Estimates for ideal, clean interfaces

| compound | functional | remark | result |
|---|---|---|---|
| Cmcm Hf3AlN(010) on R-3 NiTiO3(0001) | ML-predicted r²SCAN+rVV10 | this method failed a lab check: work of separation | interface separation energy 2.92 J m⁻² |
| Pm-3m Ba3SnO(100) on I-4 Cu2ZnSnS4(001) | ML-predicted r²SCAN+rVV10 | this method failed a lab check: work of separation | interface separation energy 2.34 J m⁻² |
| Co(0001)/OsB₂(210) | ML-predicted r²SCAN+rVV10 | this method has passed no lab check, and failed one on pairs that react | work of interfacial separation per unit area 3.68 J m⁻² |
| TiN(001) on BaWO4(001) (scheelite structure) | ML-predicted r²SCAN+rVV10 | this method failed a lab check: a work of adhesion's change between two substrates | work of interfacial separation per unit area 0.78 J m⁻² |
| V₆Si₅(010)/RuGe(100) interface | ML-predicted r²SCAN+rVV10 | this method failed a lab check: work of separation | interface separation energy 3.47 J m⁻² |
| SrO(100)/Rb₂PtCl₆(111) interface | ML-predicted r²SCAN+rVV10 | - | interface separation energy 0.5 J m⁻² |
| Al(110)/Ar(100) interface | ML-predicted r²SCAN+rVV10 | this method failed a lab check: work of separation | interface separation energy 0.15 J m⁻² |
| Pbcm CaNb2O4(010) on Pnna BiNbO4(100) | ML-predicted r²SCAN+rVV10 | - | interface separation energy 1.71 J m⁻² |
| Fm-3m Cu(110) on P-3m1 Ge2As2Te5(0001) | ML-predicted r²SCAN+rVV10 | this method failed a lab check: work of separation | interface separation energy 1.46 J m⁻² |
| Y(0001)/Pd₂Si(112̄1) | ML-predicted r²SCAN+rVV10 | this method has passed no lab check, and failed one on pairs that react | work of interfacial separation per unit area 3.29 J m⁻² |
| Al₃Sc(111)/Ta-ended tungsten carbide-structured TaN(101̄1) | ML-predicted r²SCAN+rVV10 | this method has passed no lab check, and failed one on pairs that react | work of interfacial separation per unit area 3.31 J m⁻² |
| Li(100)/K₂Se₃(010) interface | ML-predicted r²SCAN+rVV10 | this method failed a lab check: work of separation | interface separation energy 2.62 J m⁻² |
| Nb₂GaC(101̄0)/NiF₂(110) interface | ML-predicted r²SCAN+rVV10 | this method failed a lab check: work of separation | interface separation energy 1.2 J m⁻² |
| P63/mmc Tc(0001) on Im-3m Na(111) | ML-predicted r²SCAN+rVV10 | - | interface separation energy 1.51 J m⁻² |
| RuO₂(100)/YTaO₄(001) interface | ML-predicted r²SCAN+rVV10 | this method failed a lab check: work of separation | interface separation energy 1.21 J m⁻² |
| Zr₅Ge₃(101̄0)/orthorhombic SrZrO₃(001) interface | ML-predicted r²SCAN+rVV10 | this method failed a lab check: work of separation | interface separation energy 2.44 J m⁻² |
| F-43m ScNiBi(110) on P6/mmm Li3N(10-10) | ML-predicted r²SCAN+rVV10 | - | interface separation energy 1.32 J m⁻² |
| Ni(111) on LaInO3(010) (orthorhombic perovskite structure) | ML-predicted r²SCAN+rVV10 | this method failed a lab check: a work of adhesion's change between two substrates | work of interfacial separation per unit area 2.2 J m⁻² |
| CuZn(110)/SnO₂(110) | ML-predicted r²SCAN+rVV10 | this method failed a lab check: a work of adhesion's change between two substrates | work of interfacial separation per unit area 1.63 J m⁻² |
| C2/m TiO(001) on P42/mnm RuO2(100) | ML-predicted r²SCAN+rVV10 | - | interface separation energy 5.01 J m⁻² |
| Cu₃Au(111)/Sc₃InN(100) interface | ML-predicted r²SCAN+rVV10 | - | interface separation energy 2.77 J m⁻² |
| Ti₂O(0001)/HfSi₂(010) interface | ML-predicted r²SCAN+rVV10 | - | interface separation energy 5.09 J m⁻² |
| PdSb₂(100)/Cu₃Au(111) interface | ML-predicted r²SCAN+rVV10 | - | interface separation energy 1.74 J m⁻² |
| ScB₁₂(110)/tetragonal GeO₂(100) interface | ML-predicted r²SCAN+rVV10 | this method failed a lab check: work of separation | interface separation energy 2.91 J m⁻² |
| Pd(111)/CaIn₂P₂(0001) interface | ML-predicted r²SCAN+rVV10 | this method failed a lab check: work of separation | interface separation energy 2.98 J m⁻² |
| I41/amd YSi2(001) on Cmcm BaPdS2(010) | ML-predicted r²SCAN+rVV10 | this method failed a lab check: work of separation | interface separation energy 0.59 J m⁻² |
| TiGa₃(001)/TaN(101̄0) [P6̄m2] interface | ML-predicted r²SCAN+rVV10 | - | interface separation energy 2.36 J m⁻² |
| ZrB₂(0001)/Sr₃SnO(100) interface | ML-predicted r²SCAN+rVV10 | - | interface separation energy 2.27 J m⁻² |
| TaN(101̄1) [P6̄2m]/NbAs(001) interface | ML-predicted r²SCAN+rVV10 | - | interface separation energy 3.86 J m⁻² |
| Ca₃SiO(110)/InGaO₃(101̄0) interface | ML-predicted r²SCAN+rVV10 | - | interface separation energy 1.6 J m⁻² |
| PtGe₂(110)/SrHfO₃(001) interface | ML-predicted r²SCAN+rVV10 | this method failed a lab check: work of separation | interface separation energy 1.28 J m⁻² |
| KH(100)/Cu₂S(101) interface | ML-predicted r²SCAN+rVV10 | - | interface separation energy 0.73 J m⁻² |